Q: What does ML-r²SCAN give for the amorphous HfO<sub>2</sub>–crystalline Hf<sub>3</sub>TiN<sub>4</sub> interface, with 2 interfacial O atoms per nm² (remark: a learned potential made the glass)?
A: The unrelaxed work of separation is 4.36 J/m^2.

Q: What does ML-r²SCAN give for the amorphous HfO<sub>2</sub>–crystalline Ta<sub>3</sub>WN<sub>4</sub> interface (remark: a learned potential made the glass)?
A: The unrelaxed work of separation is 1.31 J/m^2.

Task: estimate the ML-r²SCAN result for the amorphous ZrO<sub>2</sub>–crystalline Ta<sub>3</sub>YN<sub>4</sub> interface (remark: a learned potential made the glass).
Answer: unrelaxed work of separation 1.98 J/m^2

Q: What does ML-r²SCAN give for the amorphous SiO<sub>2</sub>–Hf<sub>3</sub>Bi interface (remark: a learned potential made the glass)?
A: The unrelaxed work of separation is 0.84 J/m^2.